Surrogate-model predictions

rhombohedral Ni3S2(10-11) on a cubic Ta(110) substrate was studied in surrogate r2SCAN+rVV10, where its work of separation W_sep equals 3.7 J/m².

orthorhombic Ta5B6(111) on a cubic Cu(110) substrate was studied in surrogate r2SCAN+rVV10, where its work of separation W_sep equals 3.8 J/m².

Within surrogate r2SCAN+rVV10, P-62m Pd2Ge(10-10) on Fm-3m PaN(100) is found to have a work of separation W_sep of 3.1 J/m².

cubic SmRh(111) on a trigonal SrMg2Bi2(0001) substrate was studied in surrogate r2SCAN+rVV10 (remark: this method failed a lab check: work of separation), where its work of separation W_sep equals 2.1 J/m².